Machine-learning estimates, not calculations

{"formula": "monoclinic ZrO₂", "sg": "P2₁/c", "case": "interstitial molybdenum diffusion, charge state +6", "xc": "ML-HSE06", "migration barrier [eV]": 2.21}
{"formula": "gallium arsenide (GaAs)", "case": "gallium–magnesium defect pair (Ga_As–Mg_Ga)", "xc": "estimated HSE06", "binding energy (positive if they attract) (Ga_As(-1) + Mg_Ga(-1) → Ga_As–Mg_Ga(-2)) [eV]": -0.32}
{"formula": "WSe2", "sg": "P63/mmc", "case": "In migration by the interstitial mechanism, bulk 2H, charge +1", "xc": "ML-estimated r²SCAN", "migration barrier [eV]": 1.57}
{"formula": "A-La₂O₃", "case": "aluminum–tin defect pair (Al_La–Sn_La)", "xc": "ML-predicted HSE06", "remark": "shallow levels aren't counted", "transition level above valence band (-1/-3) [eV]": 4.8}
{"formula": "Al2O3", "sg": "R-3c", "case": "P migration by the vacancy mechanism, corundum, on O's site, paired with a vacancy of O, charge -1", "xc": "surrogate r²SCAN", "migration barrier [eV]": 4.88}
{"formula": "monoclinic HfO₂", "case": "copper–iron defect pair (Cuᵢ–Feᵢ)", "xc": "estimated HSE06", "binding energy (positive if they attract) (Cu_i(+1) + Fe_i(0) → Cu_i–Fe_i(+1)) [eV]": 0.48}
{"formula": "bixbyite Y₂O₃", "sg": "Ia-3", "case": "oxygen-vacancy-assisted migration of oxygen-site arsenic, charge state -1", "xc": "estimated r²SCAN", "migration barrier [eV]": 2.89}
{"formula": "monoclinic Ga₂O₃", "case": "iron–nickel defect pair (Feᵢ–Niᵢ)", "xc": "surrogate HSE06", "binding energy (positive if they attract) (Fe_i(0) + Ni_i(0) → Fe_i–Ni_i(0)) [eV]": 0.27}